Output of a DFT surrogate.

compound; space group; case; method; remark; result
Si₀.₅₂Zr₀.₃Al₀.₁₈O₀.₆₇₄N₀.₈₂₄ glass; -; -; ML-r²SCAN; a learned potential made the glass; static dielectric constant 13.1
Al0.8125Ga0.1875As/In0.4375Al0.125Ga0.4375P on GaAs(001); -; -; ML-HSE06 with spin–orbit coupling; this method failed a lab check; electron barrier from the first layer into the second 0.06 eV
HgTe2; P-3m1; -; ML-r²SCAN; -; estimated band gap 0.00 eV
triclinic TaVGa₂SbTe₉; No. 1; -; ML-r2SCAN+rVV10; -; plasma frequency 0.75 eV
orthorhombic LiHgCl₃; No. 62; -; ML-r2SCAN and r2SCAN+rVV10; -; electronic permittivity 3.55
KNbO₃/SrHf₀.₂₅Sn₀.₇₅O₃ heterostructure, (001) orientation, at the in-plane lattice constant of KNb₀.₇₅Sb₀.₂₅O₃; -; -; an ML model of a dielectric-dependent hybrid with spin–orbit coupling; this method failed a lab check; hole barrier from the first layer into the second 0.67 eV
cubic Sc₉Al₂BSe₁₈; No. 200; -; ML-r²SCAN; -; shear modulus 30.2 GPa
hexagonal Mo₁₃H₃N₁₀(0001); No. 194; -; ML-r²SCAN; -; surface energy 2.29 J/m²
orthorhombic K₂Zn₄Mn₂Si₄O₁₅; No. 44; -; ML-r2SCAN+U; -; shear modulus 31.8 GPa
orthorhombic La₂Rh₄AlSi₃; No. 65; -; ML-r²SCAN; -; formation energy -1.06 eV per atom
orthorhombic WAlB (tungsten aluminum boride); No. 59; (001) surface plane; ML-RPBE; -; adsorption energy of H by RPBE -0.56 eV
hexagonal ScRh₆MgP₃; No. 174; -; ML-PBEsol; -; phonon-limited resistivity at 300 K 90 μΩ cm